Rough figures, taken from calculations and perturbed at random

approximate hybrid DFT (HSE06) predicts that a substitutional Li impurity at the Be site paired with a missing O atom (Li<sub>Be</sub>–v<sub>O</sub>) in bromellite (BeO) (remark: Li_Be–v_O(-3) is lower with its parts further apart; some electrons of Li_Be–v_O(-4) may be the host's own; Li_Be–v_O(-4) has rearranged away from the named sites; Li_Be–v_O(-4) may not be converged) has a (3-/4-) charge transition level above the VBM of 9.38 eV.
approximate hybrid DFT (HSE06) predicts that a substitutional P impurity at the C site paired with a F interstitial defect (P<sub>C</sub>–F<sub>i</sub>) in 4H-CSi has a pairing energy for E<sub>F</sub> at the CBM (isolated defects minus complex) of 0.48 eV.
approximate hybrid DFT (HSE06) gives Ge at a substitutional site paired with O at a substitutional site (Ge<sub>C</sub>–O<sub>C</sub>) in diamond (C) a (0/-) charge transition level above the VBM of 3.72 eV.
approximate hybrid DFT (HSE06) gives an As-on-Ga antisite defect paired with a substitutional Cu impurity at the Ga site (As<sub>Ga</sub>–Cu<sub>Ga</sub>) in zincblende AsGa a (0/-) charge transition level above the VBM of 1.35 eV.
approximate hybrid DFT (HSE06) gives a substitutional Sr impurity at the Hf site paired with a substitutional Sr impurity at the Hf site (Sr<sub>Hf</sub>–Sr<sub>Hf</sub>) in polar orthorhombic HfO<sub>2</sub> (#29) a pairing energy for (Sr<sub>Hf</sub>-Sr<sub>Hf</sub>)<sup>×</sup> from Sr<sub>Hf</sub><sup>×</sup> + Sr<sub>Hf</sub><sup>×</sup> (isolated defects minus complex) of -0.22 eV.
approximate hybrid DFT (HSE06) gives Sn on In's site next to a vacancy of As in CuAu-I ordered InGaAs2 (P-4m2) (an ordered alloy) a pairing energy for (Sn<sub>In</sub>-v<sub>As</sub>)<sup>••</sup> from Sn<sub>In</sub><sup>•</sup> + v<sub>As</sub><sup>•</sup> (isolated defects minus complex) of -0.26 eV.
approximate hybrid DFT (HSE06) predicts that Be on Al's site next to Ti on Al's site in wurtzite AlN (P63mc) has a pairing energy for E<sub>F</sub> at midgap (isolated defects minus complex) of 0.75 eV.
approximate hybrid DFT (HSE06) predicts that C at a substitutional site paired with a N interstitial defect (C<sub>Si</sub>–N<sub>i</sub>) in c-Si has a pairing energy for (C<sub>Si</sub>-N<sub>i</sub>)<sup>•</sup> from C<sub>Si</sub><sup>×</sup> + N<sub>i</sub><sup>•</sup> (isolated defects minus complex) of 0.46 eV.
approximate hybrid DFT (HSE06) predicts that a substitutional F impurity at the O site paired with a substitutional In impurity at the Zn site (F<sub>O</sub>–In<sub>Zn</sub>) in wurtzite OZn has a pairing energy for (F<sub>O</sub>-In<sub>Zn</sub>)<sup>••</sup> from F<sub>O</sub><sup>•</sup> + In<sub>Zn</sub><sup>•</sup> (isolated defects minus complex) of -0.8 eV.
approximate hybrid DFT (HSE06) predicts that a substitutional Ge impurity at the Si site paired with a missing Si atom (Ge<sub>Si</sub>–v<sub>Si</sub>) in alpha-quartz O<sub>2</sub>Si (remark: Ge_Si–v_Si(-2) can rearrange into a lower defect; Ge_Si–v_Si(-2) may not be converged; Ge_Si–v_Si(-4) has rearranged away from the named sites; Ge_Si–v_Si(-4) may not be converged; Ge_Si–v_Si can rearrange into a lower defect) has a (2-/4-) charge transition level above the VBM of 5.48 eV.
approximate hybrid DFT (HSE06) predicts that a substitutional Mg impurity at the B site paired with a substitutional O impurity at the N site (Mg<sub>B</sub>–O<sub>N</sub>) in BN (#216) has a pairing energy for neutral defects (isolated defects minus complex) of 6.33 eV.
approximate hybrid DFT (HSE06) predicts that a vacancy of Ga next to interstitial H in zinc-blende GaP (F-43m) (remark: v_Ga can rearrange into a lower defect) has a pairing energy for E<sub>F</sub> at midgap (isolated defects minus complex) of 2.83 eV.
approximate hybrid DFT (HSE06) gives a substitutional C impurity at the Al site paired with a substitutional Cl impurity at the O site (C<sub>Al</sub>–Cl<sub>O</sub>) in alpha-Al<sub>2</sub>O<sub>3</sub> (#167) (remark: C_Al–Cl_O(-2) can rearrange into a lower defect; C_Al–Cl_O(-2) has rearranged away from the named sites; C_Al–Cl_O can rearrange into a lower defect) a (0/2-) charge transition level above the VBM of 5.45 eV.
approximate hybrid DFT (HSE06) gives a substitutional C impurity at the Ga site paired with a substitutional F impurity at the N site (C<sub>Ga</sub>–F<sub>N</sub>) in wurtzite GaN a pairing energy for (C<sub>Ga</sub>-F<sub>N</sub>)<sup>×</sup> from C<sub>Ga</sub><sup>•</sup> + F<sub>N</sub><sup>×</sup> + e⁻ (isolated defects minus complex) of 1.51 eV.
approximate hybrid DFT (HSE06) predicts that interstitial F next to interstitial F in monoclinic ZrO2 (P21/c) (remark: the host may rearrange around F_i–F_i(0); the host may rearrange around F_i(0); F_i can rearrange into a lower defect) has a pairing energy for (F<sub>i</sub>-F<sub>i</sub>)<sup>×</sup> from F<sub>i</sub><sup>×</sup> + F<sub>i</sub><sup>×</sup> (isolated defects minus complex) of 1.7 eV.
approximate hybrid DFT (HSE06) predicts that Sc on Hf's site next to a vacancy of O in HfZrO4 (Pc) (an ordered alloy) has a pairing energy for (Sc<sub>Hf</sub>-v<sub>O</sub>)<sup>••</sup> from Sc<sub>Hf</sub><sup>×</sup> + v<sub>O</sub><sup>••</sup> (isolated defects minus complex) of 0.91 eV.
approximate hybrid DFT (HSE06) gives a substitutional P impurity at the Ge site paired with a substitutional Si impurity at the Ge site (P<sub>Ge</sub>–Si<sub>Ge</sub>) in α-quartz GeO<sub>2</sub> (remark: P_Ge–Si_Ge(-1) has rearranged away from the named sites; the host may rearrange around P_Ge–Si_Ge(-1)) a (+/-) charge transition level above the VBM of 5.38 eV.
approximate hybrid DFT (HSE06) gives a substitutional W impurity at the Mo site paired with a H interstitial defect (W<sub>Mo</sub>–H<sub>i</sub>) in molybdenite (MoS<sub>2</sub>) (#194) a (0/-) charge transition level above the VBM of 1.06 eV.
approximate DFT (r2SCAN) gives Be<sub>i</sub> migration in zircon-type HfO<sub>4</sub>Si (q=+2) a migration barrier along [0 0 1] of 0.04 eV.